Learned estimates of DFT results for possibly hypothetical materials (not calculations).

LaAlO₃–LaAl₀.₇₅Y₀.₂₅O₃ heterointerface on LaGaO₃(001); an ML model of a dielectric-dependent hybrid+SOC (remark: this method failed a lab check); VBO (LaAlO₃ − LaAl₀.₇₅Y₀.₂₅O₃) 0.05 eV
Ca₀.₅Pb₀.₅SnO₃–CaHf₀.₇₅Ge₀.₂₅O₃ heterointerface on NdGaO₃(001); an ML model of a dielectric-dependent hybrid+SOC (remark: this method failed a lab check); VBO (Ca₀.₅Pb₀.₅SnO₃ − CaHf₀.₇₅Ge₀.₂₅O₃) 1.24 eV
SrZr0.75Hf0.25O3/BaSn0.5Ge0.5O3 on BaSnO3(001); an ML model of a dielectric-dependent hybrid+SOC (remark: this method failed a lab check); VBO (SrZr₀.₇₅Hf₀.₂₅O₃ − BaSn₀.₅Ge₀.₅O₃) -0.40 eV
Ba₀.₅Sr₀.₅TiO₃–LaAl₀.₅Lu₀.₅O₃ heterointerface on Ba₀.₅Pb₀.₅TiO₃(001); an ML model of a dielectric-dependent hybrid+SOC (remark: this method failed a lab check); VBO (Ba₀.₅Sr₀.₅TiO₃ − LaAl₀.₅Lu₀.₅O₃) 0.07 eV
KTaO3/AgNbO3 on AgNbO3(001); an ML model of a dielectric-dependent hybrid+SOC (remark: this method failed a lab check); VBO (KTaO₃ − AgNbO₃) -0.99 eV
PbGeO₃–KNbO₃ heterointerface on Ba₀.₅Sr₀.₅Zr₀.₇₅Ti₀.₂₅O₃(001); an ML model of a dielectric-dependent hybrid+SOC (remark: this method failed a lab check); VBO (PbGeO₃ − KNbO₃) 0.57 eV
Y₀.₅Bi₀.₅ScO₃–CaZr₀.₇₅Ti₀.₂₅O₃ heterointerface on SrTiO₃(001); an ML model of a dielectric-dependent hybrid+SOC (remark: this method failed a lab check); VBO (Y₀.₅Bi₀.₅ScO₃ − CaZr₀.₇₅Ti₀.₂₅O₃) 1.38 eV
K₀.₅Na₀.₅SbO₃–SrSnO₃ heterointerface on KTaO₃(001); an ML model of a dielectric-dependent hybrid+SOC (remark: this method failed a lab check); VBO (K₀.₅Na₀.₅SbO₃ − SrSnO₃) 0.19 eV
Sr0.5Ca0.5HfO3/SrSn0.5Ti0.5O3 on LaScO3(001); an ML model of a dielectric-dependent hybrid+SOC (remark: this method failed a lab check); VBO (Sr₀.₅Ca₀.₅HfO₃ − SrSn₀.₅Ti₀.₅O₃) -0.25 eV
LaScO₃–La₀.₅Y₀.₅ScO₃ heterointerface on LaInO₃(001); an ML model of a dielectric-dependent hybrid+SOC (remark: this method failed a lab check); VBO (LaScO₃ − La₀.₅Y₀.₅ScO₃) -0.03 eV
β-Al0.75In0.5Ga0.75O3/β-Ga2O3 on β-Ga2O3(001); an ML model of a dielectric-dependent hybrid+SOC (remark: this method failed a lab check); VBO (β-Al₀.₇₅In₀.₅Ga₀.₇₅O₃ − β-Ga₂O₃) 0.11 eV
SrHfO₃–LaSc₀.₇₅Y₀.₂₅O₃ heterointerface on SrHfO₃(001); an ML model of a dielectric-dependent hybrid+SOC (remark: this method failed a lab check); VBO (SrHfO₃ − LaSc₀.₇₅Y₀.₂₅O₃) -0.54 eV
La0.5Bi0.5GaO3/KNb0.25Sb0.75O3 on LaScO3(001); an ML model of a dielectric-dependent hybrid+SOC (remark: this method failed a lab check); VBO (La₀.₅Bi₀.₅GaO₃ − KNb₀.₂₅Sb₀.₇₅O₃) 0.86 eV
PbSnO₃–YScO₃ heterointerface on CaZr₀.₇₅Hf₀.₂₅O₃(001); an ML model of a dielectric-dependent hybrid+SOC (remark: this method failed a lab check); VBO (PbSnO₃ − YScO₃) 0.47 eV
BaTiO₃–NaSbO₃ heterointerface on CaHf₀.₇₅Ti₀.₂₅O₃(001); an ML model of a dielectric-dependent hybrid+SOC (remark: this method failed a lab check); VBO (BaTiO₃ − NaSbO₃) 0.98 eV
BiAl0.75Lu0.25O3/LaGa0.25Sc0.75O3 on Ba0.5Sr0.5TiO3(001); an ML model of a dielectric-dependent hybrid+SOC (remark: this method failed a lab check); VBO (BiAl₀.₇₅Lu₀.₂₅O₃ − LaGa₀.₂₅Sc₀.₇₅O₃) 0.52 eV
BaGeO₃–NaSbO₃ heterointerface on LaGaO₃(001); an ML model of a dielectric-dependent hybrid+SOC (remark: this method failed a lab check); VBO (BaGeO₃ − NaSbO₃) 1.04 eV
NaSbO3/PbZrO3 on PbTiO3(001); an ML model of a dielectric-dependent hybrid+SOC (remark: this method failed a lab check); VBO (NaSbO₃ − PbZrO₃) -1.55 eV
β-Al₀.₇₅In₀.₅Ga₀.₇₅O₃–β-(Al₀.₇₅Ga₀.₂₅)₂O₃ heterointerface on β-Al₀.₂₅Ga₁.₇₅O₃(010); an ML model of a dielectric-dependent hybrid+SOC (remark: this method failed a lab check); VBO (β-Al₀.₇₅In₀.₅Ga₀.₇₅O₃ − β-Al₁.₅Ga₀.₅O₃) 0.21 eV
β-(Al₀.₃₇₅Ga₀.₆₂₅)₂O₃–β-Al₀.₂₅In₀.₅Ga₁.₂₅O₃ heterointerface on β-In₂O₃(010); an ML model of a dielectric-dependent hybrid+SOC (remark: this method failed a lab check); VBO (β-Al₀.₇₅Ga₁.₂₅O₃ − β-Al₀.₂₅In₀.₅Ga₁.₂₅O₃) -0.05 eV
La₀.₅Y₀.₅LuO₃–BaTi₀.₂₅Ge₀.₇₅O₃ heterointerface on GdScO₃(001); an ML model of a dielectric-dependent hybrid+SOC (remark: this method failed a lab check); VBO (La₀.₅Y₀.₅LuO₃ − BaTi₀.₂₅Ge₀.₇₅O₃) 0.52 eV
BiScO3/Sr0.5Ca0.5Sn0.25Ti0.75O3 on KTaO3(001); an ML model of a dielectric-dependent hybrid+SOC (remark: this method failed a lab check); VBO (BiScO₃ − Sr₀.₅Ca₀.₅Sn₀.₂₅Ti₀.₇₅O₃) 0.91 eV
KTa₀.₅Sb₀.₅O₃–SrSnO₃ heterointerface on KTaO₃(001); an ML model of a dielectric-dependent hybrid+SOC (remark: this method failed a lab check); VBO (KTa₀.₅Sb₀.₅O₃ − SrSnO₃) 0.11 eV
β-(Al₀.₂₅Ga₀.₇₅)₂O₃–β-Al₀.₇₅In₀.₂₅GaO₃ heterointerface on β-Al₀.₇₅Ga₁.₂₅O₃(001); an ML model of a dielectric-dependent hybrid+SOC (remark: this method failed a lab check); VBO (β-Al₀.₅Ga₁.₅O₃ − β-Al₀.₇₅In₀.₂₅GaO₃) 0.00 eV